Surrogate-model predictions

Crystal; Symmetry; Case; Functional; Result
monoclinic HfO2; -; interstitial Au atoms with charge +2; estimated r2SCAN; hopping barrier for long-range diffusion 3.14 eV
ZrSiO4; I41/amd; Be migration by the interstitial mechanism, zircon-type, charge +2; ML-predicted r2SCAN; migration enthalpy 0.41 eV